Machine-learning estimates, not calculations

We ran ML-HSE06 on a Zr_Si substitution beside Na in place of one Si atom in α-quartz SiO2 (remark: shallow levels aren't counted) and found that its ε(-2/-3) − E_V is 4.25 eV.
We ran ML-HSE06 on the nearest-neighbour pair of the Sb_Al substitutional defect and a single Ca atom replacing Al in rhombohedral LaAlO3 and found that its reaction energy gain for Ca_Al(+1) + Sb_Al(+2) → Ca_Al–Sb_Al(+3) is -0.05 eV.